Estimates for ideal, clean interfaces

film of PtIn$_{2}$(110) (Fm$\bar{3}$m) on Nd$_{2}$O$_{2}$Te(103) (I4/mmm)
functional: ML-r²SCAN+rVV10
remark: this method failed a lab check: work of separation
work of interfacial separation: 0.82 J/m^2